Estimates from a network trained on simulations for real and hypothetical materials (not first-principles results):

Calculations on TiO2–HfO2 glass (91 mol% TiO2, 9 mol% HfO2) with ML-r2SCAN+rVV10 (remark: a learned potential made the glass) yield a Young's modulus of 127 GPa.